Predictions of a model fitted to DFT.

We ran ML-r2SCAN meta-GGA on monoclinic Ca2 O6 Rh1 Ru1 in C2/m, No. 12 (temp. 300 K) and found that its lattice thermal conductivity without isotope scattering is 11.1 W/(m·K).
We ran ML-r2SCAN+rVV10 on RaGa2SiS6 in P1 (temperature: 300) and found that its isotope-pure κph at T = 300 K, averaged over directions (BTE, r2SCAN) is 1.25 W/(m·K).
We ran ML-r2SCAN+rVV10 on triclinic Al3 Ga3 Li3 P1 Sb6 in P-1, No. 2 (temp. 300 K) and found that its lattice thermal conductivity without isotope scattering is 4.3 W/(m·K).
When monoclinic As2 Lu4 O10 Pb1 in P2/c, No. 13 is calculated with ML-r2SCAN meta-GGA, the isotope-pure κph at T = 300 K, averaged over directions (BTE, r2SCAN) is 2.09 W/(m·K).
When cubic Ge3 O12 S2 Sr2 in P213, No. 198 (temperature: 300) is calculated with ML-r2SCAN meta-GGA, the isotope-pure κph at T = 300 K, averaged over directions (BTE, r2SCAN) is 0.92 W/(m·K).
When cubic In1 S15 Tb1 Y6 Zr1 in Pa-3, No. 205 (temperature: 300) is calculated with ML-r2SCAN meta-GGA, the isotope-pure κph at T = 300 K, averaged over directions (BTE, r2SCAN) is 1.32 W/(m·K).
We ran ML-r2SCAN+rVV10 on BaAgBiS3 in P21/m (at 300 K) and found that its lattice thermal conductivity without isotope scattering is 1.08 W/(m·K).
We ran ML-r2SCAN meta-GGA on rhombohedral Ag1 O2 Sc1 in R-3m, No. 166 and found that its isotope-pure κph at T = 300 K, averaged over directions (BTE, r2SCAN) is 21.3 W/(m·K).
We ran ML-r2SCAN+rVV10 on CdGeP2 in I-42d (temperature: 300) and found that its isotope-pure κph at T = 300 K, averaged over directions (BTE, r2SCAN) is 14.9 W/(m·K).
When orthorhombic Ca2 Cd1 P1 Sb1 in Cmc21, No. 36 is calculated with ML-r2SCAN+rVV10, the isotope-pure κph at T = 300 K, averaged over directions (BTE, r2SCAN) is 1.84 W/(m·K).
We ran ML-r2SCAN meta-GGA on rhombohedral C4 La1 N1 Si4 in R3m, No. 160 (temperature: 300) and found that its isotope-pure κph at T = 300 K, averaged over directions (BTE, r2SCAN) is 51 W/(m·K).
We ran ML-r2SCAN+rVV10 on ZnGe6Te7 in R3m and found that its isotope-pure κph at T = 300 K, averaged over directions (BTE, r2SCAN) is 1.69 W/(m·K).
When monoclinic As1 In13 P10 Te3 in Pm, No. 6 (temp. 300 K) is calculated with ML-r2SCAN+rVV10, the lattice thermal conductivity without isotope scattering is 9.8 W/(m·K).
We ran ML-r2SCAN+rVV10 on tetragonal Al2 Ba1 Se4 in P4/nbm, No. 125 (temp. 300 K) and found that its lattice thermal conductivity without isotope scattering is 3.4 W/(m·K).
When trigonal Cr1 Er1 O6 Te1 in P-31c, No. 163 (temp. 300 K) is calculated with ML-r2SCAN+U, the lattice thermal conductivity without isotope scattering is 12.8 W/(m·K).
When monoclinic Ca14 H2 O39 Ti13 in Pm, No. 6 (temp. 300 K) is calculated with ML-r2SCAN+U, the lattice thermal conductivity without isotope scattering is 2.89 W/(m·K).
When Ba2Lu2O5 in Cmce (at 300 K) is calculated with ML-r2SCAN meta-GGA, the lattice thermal conductivity without isotope scattering is 2.22 W/(m·K).
We ran ML-r2SCAN meta-GGA on monoclinic B8 Ba4 O21 Te1 Zr1 in P21, No. 4 and found that its isotope-pure κph at T = 300 K, averaged over directions (BTE, r2SCAN) is 1.41 W/(m·K).
We ran ML-r2SCAN+U on Co(SeO4)F in P-1 (at 300 K) and found that its lattice thermal conductivity without isotope scattering is 4.0 W/(m·K).
When cubic Ag1 Bi1 Sr2 in Fm-3m, No. 225 (temp. 300 K) is calculated with ML-r2SCAN+rVV10, the lattice thermal conductivity without isotope scattering is 1.03 W/(m·K).
When Al3As2PO12 in P42/m is calculated with ML-r2SCAN meta-GGA, the isotope-pure κph at T = 300 K, averaged over directions (BTE, r2SCAN) is 10.6 W/(m·K).
When monoclinic B2 Be4 Br2 Mg1 N6 Sn1 in C2/c, No. 15 is calculated with ML-r2SCAN meta-GGA, the isotope-pure κph at T = 300 K, averaged over directions (BTE, r2SCAN) is 12.4 W/(m·K).
We ran ML-r2SCAN meta-GGA on K2BiAsBr2F6 in C2/m (at 300 K) and found that its lattice thermal conductivity without isotope scattering is 0.52 W/(m·K).
When monoclinic Ag2 Ga2 O3 Se1 in C2, No. 5 is calculated with ML-r2SCAN+rVV10, the isotope-pure κph at T = 300 K, averaged over directions (BTE, r2SCAN) is 0.68 W/(m·K).